Estimated by a model fitted to DFT

ML-predicted r²SCAN+rVV10 run on BaMoO3(110)/MgAu(110) finished: work of separation = 1.48 J/m²
ML-predicted r²SCAN+rVV10 run on La(001) bonded to corundum-type Ga2O3(0001) (remark: this method failed a lab check: a work of adhesion's change between two substrates) finished: work of separation = 2.66 J/m²
ML-predicted r²SCAN+rVV10 run on SnF3(100)/Te2O5(001) finished: work of separation = 0.5 J/m²
ML-predicted r²SCAN+rVV10 run on PtIn2(111)/SrAg5(0001) finished: work of separation = 1.6 J/m²
ML-predicted r²SCAN+rVV10 run on Cu3Au(100)/Sr3V2O8(01-12) (remark: this method failed a lab check: work of separation) finished: work of separation = 0.88 J/m²
ML-predicted r²SCAN+rVV10 run on P63/mmc Os(10-11) on P21 Te2O5(001) (remark: this method failed a lab check: work of separation) finished: work of separation = 1.65 J/m²
ML-predicted r²SCAN+rVV10 run on AuSn(0001)/BAs(111)B (remark: this method failed a lab check: work of separation) finished: work of separation = 1.36 J/m²
ML-predicted r²SCAN+rVV10 run on tetragonal HfO2(101)/ZnSe2(110) finished: work of separation = 0.68 J/m²
ML-predicted r²SCAN+rVV10 run on P-3m1 CaMg2As2(0001) on Fm-3m PbSe(111) finished: work of separation = 0.78 J/m²
ML-predicted r²SCAN+rVV10 run on Pm-3m CuAu3(110) on P4mm PbTiO3(100) (remark: this method failed a lab check: work of separation) finished: work of separation = 1.11 J/m²
ML-predicted r²SCAN+rVV10 run on R3m NiS(11-20) on Pm-3m AuZn(111) finished: work of separation = 1.44 J/m²
ML-predicted r²SCAN+rVV10 run on Nb(110) bonded to Y-terminated YB2(11−21) (remark: this method has passed no lab check, and failed one on pairs that react) finished: work of separation = 2.2 J/m²